Surrogate-model predictions

{"compound": "hafnon, HfSiO4", "system": "C_Hf-Y_Hf complex", "method": "ML-estimated HSE06", "remark": "shallow levels aren't counted", "E(+1/0) − E_VBM [eV]": 0.76}
{"compound": "CuAu-type InGaAs2", "system": "single Cd atom replacing In and an extra Ni atom between lattice sites side by side, an ordered alloy", "method": "ML-estimated HSE06", "remark": "shallow levels aren't counted", "thermodynamic charge transition level (0/-1) from the valence band [eV]": 0.44}
{"compound": "β-Ga2O3", "system": "extra, interstitial Cr atom beside Zn replacing a Ga atom", "method": "ML-estimated HSE06", "remark": "shallow levels aren't counted", "+2/+1 level, VBM-referenced [eV]": 1.86}
{"compound": "3C-SiC", "system": "B on Si's site next to Be on Si's site", "method": "ML-HSE06", "remark": "shallow levels aren't counted", "-2/-3 charge-state transition energy above the VBM [eV]": 2.05}
{"compound": "BN", "space_group": "F-43m", "system": "nearest-neighbor pair of a Cr_i interstitial and Sr substituting for B", "method": "estimated HSE06", "remark": "shallow levels aren't counted", "transition level above valence band (+1/0) [eV]": 3.43}
{"compound": "Si", "system": "substitutional arsenic impurity paired with vanadium in an interstitial position", "method": "ML-predicted HSE06 hybrid DFT", "remark": "shallow levels aren't counted", "(+/0) CTL above the VBM [eV]": 0.82}
{"compound": "wurtzite AlN", "space_group": "P63mc", "system": "Ga on the N site next to Zr substituting for Al", "method": "ML-predicted HSE06", "remark": "shallow levels aren't counted", "+5/+4 thermodynamic level (from VBM) [eV]": 0.31}
{"compound": "zinc-blende SiGe", "system": "Zn-on-Si substitution immediately neighbouring substitutional Mn on the Ge site, an ordered alloy", "method": "estimated HSE06", "remark": "shallow levels aren't counted", "transition level above valence band (-1/-2) [eV]": 1.05}
{"compound": "polar orthorhombic HfO2", "system": "Sc replacing a Hf atom beside Na replacing a Hf atom", "method": "ML-predicted HSE06", "remark": "shallow levels aren't counted", "0/-1 ionization level above the VBM [eV]": 1.01}
{"compound": "wurtzite GaN", "space_group": "P63mc", "system": "P on N's site next to Se on N's site", "method": "ML-estimated HSE06", "remark": "shallow levels aren't counted", "ε(+2/+1) − E_V [eV]": 0.03}
{"compound": "α-Al2O3", "system": "1NN complex of Sn on the Al sublattice with the F interstitial", "method": "ML-HSE06", "remark": "shallow levels aren't counted", "position of the 0/-2 level above the VBM [eV]": 6.14}
{"compound": "alpha-quartz GeO2", "space_group": "P3121", "system": "nearest-neighbor pair of a vacant Ge site and Ti substituting for Ge", "method": "ML-estimated HSE06", "remark": "shallow levels aren't counted", "transition level above valence band (-1/-2) [eV]": 3.87}
{"compound": "rock-salt MgO", "system": "complex of substitutional As on the O sublattice and a Cu atom occupying a Mg site", "method": "ML-estimated HSE06", "remark": "shallow levels aren't counted", "position of the +3/+2 level above the VBM [eV]": 0.97}
{"compound": "diamond-cubic Ge", "space_group": "Fd-3m", "system": "Cl at a Ge site paired with substitutional In on the Ge sublattice", "method": "surrogate HSE06", "remark": "shallow levels aren't counted", "thermodynamic charge transition level (+2/+1) from the valence band [eV]": 0.33}
{"compound": "diamond", "system": "arsenic in place of one carbon atom next to interstitial nickel", "method": "ML-estimated HSE06", "remark": "shallow levels aren't counted", "location of ε(+1/0) above the valence band edge [eV]": 2.64}
{"compound": "wurtzite ZnO", "system": "1NN complex of In occupying one Zn site with Mo at a site normally held by Zn", "method": "ML-predicted HSE06", "remark": "shallow levels aren't counted", "transition level above valence band (+2/+1) [eV]": 2.3}
{"compound": "bixbyite In2O3", "space_group": "Ia-3", "system": "Mo on the In sublattice with P occupying one O site as its nearest neighbour", "method": "ML-HSE06", "remark": "shallow levels aren't counted", "position of the +7/+5 level above the VBM [eV]": 0.72}
{"compound": "β-Si3N4", "system": "Si substituting for N next to a Cr interstitial", "method": "ML-predicted HSE06", "remark": "shallow levels aren't counted", "transition level above valence band (0/-1) [eV]": 4.3}
{"compound": "alpha-quartz SiO2", "space_group": "P3221", "system": "Be_Si-Cu_i pair", "method": "ML-HSE06", "remark": "shallow levels aren't counted", "0/-1 level, VBM-referenced [eV]": 2.74}
{"compound": "HfZrO4", "space_group": "Pc", "system": "Cd on Zr's site next to W on Hf's site, an ordered alloy", "method": "estimated HSE06", "remark": "shallow levels aren't counted", "0/-1 thermodynamic level (from VBM) [eV]": 3.45}
{"compound": "rutile TiO2", "system": "Ga at a site normally held by Ti as a nearest neighbour of Hf occupying one Ti site", "method": "ML-HSE06", "remark": "shallow levels aren't counted", "transition level for +1/0 relative to the VBM [eV]": 0.29}
{"compound": "zinc-blende ZnS", "system": "Ag substituting for Zn immediately neighbouring Mn occupying one Zn site", "method": "ML-predicted HSE06", "remark": "shallow levels aren't counted", "transition level above valence band (-1/-2) [eV]": 3.19}
{"compound": "orthorhombic Si2N2O", "system": "titanium substituting for silicon beside phosphorus substituting for silicon", "method": "ML-estimated HSE06", "remark": "shallow levels aren't counted", "ε(-2/-3) above the valence band maximum [eV]": 6.44}
{"compound": "InGaZnO4", "space_group": "P2/m", "system": "single Mg atom replacing Zn next to substitutional Be on the In site, an ordered alloy", "method": "surrogate HSE06", "remark": "shallow levels aren't counted", "position of the +1/0 level above the VBM [eV]": 0.35}
{"compound": "zinc-blende GaAs", "system": "Nb-on-Ga substitution as a nearest neighbour of one B atom in place of a host Ga atom", "method": "ML-HSE06", "remark": "shallow levels aren't counted", "+2/+1 thermodynamic level (from VBM) [eV]": 0.36}
{"compound": "hexagonal La2O3", "system": "interstitial Cl atom and an interstitial Cr atom side by side", "method": "ML-predicted HSE06", "remark": "shallow levels aren't counted", "thermodynamic +3/+2 level above the valence band [eV]": 2.24}